# Machine-learning estimates for possibly hypothetical materials

- Lu2WO6 (P2/c), interstitial H: ML-DD-RSH-CAM (remark: further charges may be stable) acceptor level (0/-1) above Ev 5.39 eV